Surrogate-model predictions

{"compound": "hexagonal Zr5Si3(0001) on hexagonal Mg(0001)", "method": "ML-estimated r2SCAN+rVV10", "interfacial work of separation [J/m²]": 2.08}
{"compound": "α-Ti3AlC2(0001) on chalcopyrite MgGeP2(110)", "method": "ML-estimated r2SCAN+rVV10", "remark": "this method failed a lab check: work of separation", "interfacial work of separation [J/m²]": 3.22}
{"compound": "TiSi2(010) [Fddd] on L12 Ni3Si(100)", "method": "ML-estimated r2SCAN+rVV10", "interfacial work of separation [J/m²]": 4.78}
{"compound": "Pm-3m HoRh(111) on R-3m NaInSe2(10-14)", "method": "ML-estimated r2SCAN+rVV10", "remark": "this method failed a lab check: work of separation", "interfacial work of separation [J/m²]": 1.66}
{"compound": "tetragonal Sn(100) on cubic VN(100)", "method": "ML-estimated r2SCAN+rVV10", "interfacial work of separation [J/m²]": 0.98}
{"compound": "NiSi(011) (MnP structure) covered by Cd(0001)", "method": "ML-estimated r2SCAN+rVV10", "remark": "this method has passed no lab check, and failed one on pairs that react", "interfacial work of separation [J/m²]": 1.59}
{"compound": "P63/mmc Cr2AlC(10-10) on I-42d CdGeAs2(110)", "method": "ML-estimated r2SCAN+rVV10", "remark": "this method failed a lab check: work of separation", "interfacial work of separation [J/m²]": 1.28}
{"compound": "tetragonal TiAl(101) on antiperovskite Ti3InN(100)", "method": "ML-estimated r2SCAN+rVV10", "interfacial work of separation [J/m²]": 3.31}